Learned estimates of DFT results.

Cd3Cr on amorphous SiO2 / ML-r²SCAN (remark: a learned potential made the glass) / unrelaxed work of separation 0.1 J/m²
Cd(BrO3)2 (space group Fdd2), (100) surface / ML-r²SCAN / ionization energy 7.6 eV
CsRbPbS3 (space group P2/m), Pb vacancy, in the growth that favours it most / ML-r²SCAN with HSE06 band edges (remark: further charges may be stable) / formation energy with Fermi level in mid gap 1.1 eV
Sn (100) bonded to GeO2 (101) (rutile type) / ML-r²SCAN+rVV10 (remark: this method failed a lab check) / work of separation 1.0 J/m²
triclinic ordered K0.5Na0.5SbSe2 (space group P-1) / ML-r²SCAN+rVV10 / bulk modulus 20 GPa
Pmmn Ag3Sn(001) on Im-3m Nb(110) / ML-r²SCAN+rVV10 (remark: this method failed a lab check) / work of separation 2.9 J/m²
ZrO2 covered by LaTa / ML-r²SCAN (remark: a learned potential made the glass) / unrelaxed work of separation 3.4 J/m²
junction between In0.9375Ga0.0625As and AlSb, strained to InAs (001) / ML-HSE06 + spin-orbit coupling (remark: this method failed a lab check) / hole barrier from the first layer into the second -0.2 eV
triclinic Cu2CdP8 (space group P-1) / ML-r²SCAN+rVV10 / bulk modulus 78 GPa
tetragonal TbDyAg2F8 (space group I41/a) / ML-r²SCAN0 / static permittivity 9
AlTlP2O8 (space group P-1) / ML-r²SCAN / hole mass 3 m_e
amorphous As51Te38S11 / ML-HSE06 (remark: a learned potential made the glass) / predicted gap without tail states 1.5 eV
orthorhombic SrZnP (space group Pmmm) / ML-r²SCAN / predicted band gap 0.0 eV
hexagonal AcCl3 (10-10)/trirutile Bi2MgO6 (100) interface / ML-r²SCAN+rVV10 with HSE06 band edges / valence offset (film less substrate) 0.2 eV
trigonal Zr5MoN6 (space group P3) / ML-r²SCAN / phonon-limited resistivity at 300 K 55 μΩ cm
junction between Sr0.5Pb0.5HfO3 and LaSc0.25Y0.75O3, strained to KNbO3 (001) / an ML model of a dielectric-dependent hybrid + spin-orbit coupling (remark: this method failed a lab check) / electron barrier from the first layer into the second 2.3 eV
single-layer SnSe2/NbSe2 / ML-r²SCAN+rVV10 / unrelaxed work of separation 0.3 J/m²
monoclinic BiTaO4 (space group C2/c) / ML-r²SCAN+U / mean electron mass 1.2 m_e
ZrO2 covered by crystalline IrPd / ML-r²SCAN (remark: a learned potential made the glass) / unrelaxed work of separation 1.4 J/m²
amorphous Si56Sr29Al15 oxynitride with 10% N / an ML model of a learned potential / density 3.1 g/cm³
hexagonal NaCuTe (space group P63/mmc) / ML-r²SCAN / mean lattice thermal conductivity with one isotope of each element at 300 K by the Boltzmann equation in r2SCAN 2.1 W/(m K)
Fm-3m Pt(111) on P63mc InN(11-20) / ML-r²SCAN+rVV10 with HSE06 band edges (remark: this method failed a lab check) / electron barrier -0.5 eV
a-W51As26Zn23 / ML-r²SCAN with HSE06's shift (remark: a learned potential made the glass; this method failed a lab check) / predicted Tauc gap 2.4 eV
triclinic Ca8SbCr7F40 (space group P-1) / ML-r²SCAN+U / bulk modulus 59 GPa
Zn (0001) bonded to anti-rutile-type Ti2N (101) / ML-r²SCAN+rVV10 (remark: this method failed a lab check) / work of separation 2.6 J/m²
rhombohedral Zn2SO (space group R3m), N atom occupying an O lattice site (N_O) / ML-r²SCAN+rVV10 with HSE06 band edges (remark: further charges may be stable) / transition level above valence band (0/-1) 0.7 eV
single-layer PtTe2/Pb (111) / ML-r²SCAN+rVV10 / unrelaxed work of separation 0.5 J/m²
rhombohedral Ba8Bi5Os2O24 (space group R3) / ML-r²SCAN / shear modulus 37 GPa
single-layer PbI2/Pt (111) / ML-r²SCAN+rVV10 with HSE06 band edges (remark: this method failed a lab check) / electron barrier 0.6 eV
K2PbSnBr2Cl4 (space group P21/m), S on Cl's site / an ML model of the study of a defect (r²SCAN+rVV10, against HSE06's band edges, with one trapped carrier's self-interaction removed) (remark: further charges may be stable) / defect's formation energy in mid-gap, under the growth that favours it 0.2 eV
TlIrF4 (space group C2/c), Ir on Tl's site, in the growth that favours it most / ML-r²SCAN with HSE06 band edges (remark: further charges may be stable) / formation energy with Fermi level in mid gap 2.7 eV
hexagonal Pt2Ge (10-10) contact to rhombohedral Bi2Se3 (0001) / ML-r²SCAN+rVV10 with HSE06 band edges (remark: this method failed a lab check) / electron barrier -0.7 eV